Estimates for ideal, clean interfaces

a cubic NaCl(100)/orthorhombic antiperovskite Ba3GeO(010) stack was studied in ML-estimated r²SCAN+rVV10, where its separation work equals 0.5 J/m².
an orthorhombic Cu3Sn(100)/orthorhombic PdSi(011) stack was studied in ML-estimated r²SCAN+rVV10, where its separation work equals 2.2 J/m².
Within ML-estimated r²SCAN+rVV10, a tetragonal Zr9S2(001)/cubic V3Sn(100) stack is found to have a separation work of 3.9 J/m².
a tetragonal NiF2(100)/cubic Ge(100) stack was studied in ML-estimated r²SCAN+rVV10, where its separation work equals 0.6 J/m².